Calculated results with some random noise added

We ran approximate HSE06 on germanium-site aluminum complexed with germanium-site phosphorus (AlGe–PGe) in alpha-quartz GeO2 and found that its E_bind (> 0 is attractive) for (Al_{Ge}–P_{Ge})^+ formed from Al_{Ge}^0 + P_{Ge}^+ is 0.54 eV. We ran approximate HSE06 on hafnium-site scandium complexed with interstitial hydrogen (Sc_{Hf}–H_{i}) in monoclinic HfO2 and found that its E_bind (> 0 is attractive) for (Sc_{Hf}–H_{i})^+ formed from Sc_{Hf}^0 + H_{i}^+ is 0.27 eV. We ran approximate HSE06 on a vacant silicon site complexed with interstitial oxygen (Va_{Si}–O_{i}) in 4H-SiC (remark: v_Si–O_i(0) can rearrange into a lower defect; v_Si–O_i can rearrange into a lower defect; v_Si can rearrange into a lower defect) and found that its E_bind (> 0 is attractive) for (Va_{Si}–O_{i})^0 formed from Va_{Si}^0 + O_{i}^0 is 3.14 eV. When W on In's site next to Zn on Ga's site in InGaZnO4 (space group P2/m) (an ordered alloy) is calculated with approximate HSE06 (remark: W_In(+3) may not be converged), the E_bind (> 0 is attractive) for EF at midgap is 0.96 eV.